Machine-learning estimates, not calculations

Compound & Functional & Remark & Work of separation [J/m2] \\
\hline
Cr$_5$B$_3$(101) deposited on Mg(0001) & ML-estimated r²SCAN+rVV10 & - & 2.9 \\
W(110)/O-terminated PtCoO$_2$(01−11) (delafossite structure) & ML-estimated r²SCAN+rVV10 & this method has passed no lab check, and failed one on pairs that react & 3.7 \\
Zn(0001) on LaB6(111) (calcium hexaboride structure) & ML-estimated r²SCAN+rVV10 & this method has passed no lab check, and failed one on pairs that react & 1.1 \\
PtGe(001) deposited on Ti$_8$Se$_3$(001) & ML-estimated r²SCAN+rVV10 & - & 2.7 \\